formula  symmetry  functional  resistivity ρ at 300 K [μΩ·cm]
CrY12  Fm-3m  ML-r²SCAN  124
ScZnSi  Pnma  ML-r²SCAN  32
Zr12TiB4N11  R-3m  ML-r²SCAN  30
TaSe3  Cmcm  ML-r²SCAN  68
SmNiB3N  I-42m  ML-r²SCAN  49
Dy5Si6Ag9  P1  ML-r²SCAN  60
Ca2Cu9Ir  Immm  ML-r²SCAN  13
Zr2In4Cu2As3  P4/nmm  ML-PBEsol with spin–orbit coupling  33
Ca12Yb5Be15Si3Ni6N3  P1  ML-GGA-PBEsol  61
NbPt6Cd  P4/mmm  ML-r²SCAN  23
MgPd2Sn2  Pmmn  ML-GGA-PBEsol  12
NiPd3N  Pm-3m  ML-r²SCAN  52